# Learned estimates of DFT results for materials that may not exist

ML-r2SCAN+rVV10 predicts that CoO₅Zr₂ (space group C222, #21) has a formation energy of -3.08 eV/atom.
ML-r2SCAN meta-GGA gives CuO₃Os (space group F-43m, #216) a B_0 of 203 GPa.
ML-r2SCAN+rVV10 predicts that a-Sb-Se-As (34 at.% Se and 19 at.% As, balance Sb) (remark: a learned potential made the glass) has an energy of formation from the elements of -0.03 eV/atom.
ML-r2SCAN meta-GGA gives the AgHg₃InO₅(010) surface (space group P1, #1) a specific surface energy of 0.45 J/m^2.
ML-r2SCAN+rVV10 gives the (100) surface of ZrP₂O₇ (zirconium diphosphate) (space group Fddd, #70) (from the bulk band edges) an ionisation energy of 9.06 eV.
ML-r2SCAN+rVV10 predicts that Cs3RbPt2H6 (space group P-3m1) has a hole effective mass m_h* of 1.96 mₑ.
ML-HSE06 hybrid DFT predicts that O₉Sr₃TaTe₂ (space group P-3m1, #164) has an estimated band gap E_g of 0.00 eV.
ML-r2SCAN+rVV10 with HSE06 band edges predicts that ZrS₂ monolayer supported on Mo(111) (remark: this method failed a lab check) has an electron Schottky barrier of 0.53 eV.
ML-r2SCAN meta-GGA predicts that amorphous ZrO₂ covered by crystalline FeSb, interfacial oxygen 7 nm⁻² (remark: a learned potential made the glass) has a W_sep (unrelaxed) of 1.93 J/m^2.
ML-r2SCAN meta-GGA predicts that the C₄Sc₃V(130) surface (space group Immm, #71) has a specific surface energy of 1.71 J/m^2.
ML-r2SCAN meta-GGA predicts that the BaFS₂Y(101) surface (space group P4/mmm, #123) (from the bulk band edges) has an ionisation energy of 5.17 eV.
ML-r2SCAN+rVV10 predicts that a-Si₀.₇₁₂N₀.₂₈₈:H (27 at.% H, mass density 2.024 g cm⁻³) (remark: a learned potential made the glass) has an E of 80 GPa.
ML-HSE06 hybrid DFT gives CH₃Cl₃Te (space group P2₁/c, #14) a high-frequency dielectric constant ε_∞ of 3.37.
ML-r2SCAN+rVV10 predicts that TaBr₅ (tantalum pentabromide) (space group C2/m, #12) has a hole effective mass m_h* of 2.78 mₑ.
ML-r2SCAN+rVV10 with HSE06 band edges predicts that Ni on the Sn site in SnS₂ (tin(IV) sulfide) (space group P-3m1, #164) (remark: further charges may be stable) has an acceptor level (0/1-) above E_v of 1.76 eV.
ML-r2SCAN+rVV10 gives Dy₂NaS (space group Pmmn, #59) a modulus of rigidity (G) of 19.8 GPa.
ML-r2SCAN meta-GGA predicts that KMnS₃Zr (space group Cmcm, #63) has an estimated band gap E_g of 0.00 eV.
ML-r2SCAN+rVV10 predicts that GaSe monolayer supported on Bi(0001) has a W_ad (unrelaxed) of 0.23 J/m^2.
ML-r2SCAN meta-GGA predicts that a-Ge-Te-As-Se (28 at.% Te, 24 at.% As and 19 at.% Se, balance Ge) (remark: a learned potential made the glass) has a low-frequency dielectric constant of 18.2.
ML-r2SCAN+rVV10 predicts that AlHgSSb (space group Pccm, #49) (temperature: 300) has a direction-averaged phonon thermal conductivity of the isotopically pure crystal at 300 K from the Boltzmann transport equation with r2SCAN of 1.40 W/(m·K).
ML-r2SCAN meta-GGA gives SrHfV2O8 (space group C2/c) (at 300 K) an isotopically pure κ_ph of 2.17 W/(m·K).
ML-r2SCAN and r2SCAN+rVV10 predicts that Ag₄BaGe₂MgTe₈ (space group P2₁, #4) has a high-frequency dielectric constant ε_∞ of 9.9.
ML-r2SCAN meta-GGA predicts that Sn and Zn on each other's sites in LaSnZn (space group P6₃/mmc, #194) (charge: 0) has an E_f (close antisite pair) of 1.08 eV.
ML-r2SCAN meta-GGA predicts that CuNiRu (space group P4/nmm, #129) has a plasma frequency of 5.28 eV.
ML-r2SCAN meta-GGA gives the CaCo₂Pb(331) surface (space group Fm-3m, #225) a work function Φ of 3.01 eV.
ML-r2SCAN+rVV10 with HSE06 band edges predicts that P6₃/mmc WB₂(0001) on P6₃mc AlN(0001)B, fit 4 (remark: this method failed a lab check) has an electron Schottky barrier of 1.73 eV.
ML-r2SCAN+rVV10 predicts that a-TeHfPON (15.4 at.% Te, 13.4 at.% Hf, 9.6 at.% P, 21.6 at.% O and 40 at.% N) (remark: a learned potential made the glass) has a density ρ of 6.46 g/cm3.
an ML model of the study of adsorption in HSE06+D4 (starting from r2SCAN+rVV10's structures) predicts that the CdFr₂SeSiTe₃(010) surface (space group Cm, #8) has a ΔE_O* (HSE06+D4) of 0.65 eV.
ML-r2SCAN with HSE06's shift gives amorphous Si72Ta28 oxynitride with 60% N (remark: a learned potential made the glass; this method failed a lab check) an estimated optical band gap (Tauc) of 3.52 eV.
ML-r2SCAN meta-GGA gives the CaGe₃Mg₆N₁₄Ti₄(001) surface (space group P2₁, #4) an ionisation energy of 4.28 eV.
ML-r2SCAN meta-GGA predicts that B₁₀Cd₂Co₄Sc₂Zr₃ (space group C2/m, #12) has an estimated band gap E_g of 0.00 eV.
ML-r2SCAN meta-GGA gives Zr2Cd3 (space group R-3m) an estimated band gap E_g of 0.00 eV.